Estimates, from a fitted model

Columns: ML-estimated band gap [eV]; ML-estimated bulk modulus [GPa]; ML-estimated nanoindentation hardness [GPa]
LiCuAsH2O5: 3.27 46.5 3.58
YbBiP3AuO12: 2.91 74 6.2
Rb3Tb4Tm3Se9O30: 4.53 48.4 3.37
CdSbSe2Cl: 1.91 33.6 0.85
ZrSe1.6O0.4: 1.28 45.7 2.88
CuGa2S4: 1.56 60 3.42
neodymium lanthanum nitride (Nd0.7La0.3N): 1.28 128 9.5
Rb3Al4P2S8H9: 3.98 13.3 1.60
zinc gallium indium selenide (ZnGa1.9In0.1Se4) (I-42m): 2.32 47.1 2.97
samarium aluminum bromide (SmAlBr3): 1.91 16.3 1.38
LiPBaO4: 7.37 67 4.01
Cs3P0.94As0.06W3O13: 3.35 58 4.05
Sc2Bi4Pb4S13 (Pbam): 0.91 47.6 1.09
Zn0.84Cd0.16Te: 2.12 48.3 1.16
Sr0.3Cd0.72Si0.2Ag2.1Ge0.77Se4: 1.62 45.4 1.75
aluminum manganese nitride (Al0.7Mn0.3N): 3.14 191 17.0
CaP4Cl10O6 (P-1): 6.55 12.0 1.20
In4Sb4ZnS (R3m): 0.44 49.9 2.55
CdSb0.95Bi0.05S2Cl: 2.15 35.9 0.97
CdAs2S4: 2.15 23.9 0.92
LiGd3Cl1.4Br0.6O4: 5.58 81 3.89
Sn3Sb2S0.16Se1.84 (C2/m): 0.45 34.3 1.11
Cs2SeI2Br4 (Fm-3m): 1.72 13.4 0.73
SrSi2In2O8: 4.64 100 6.8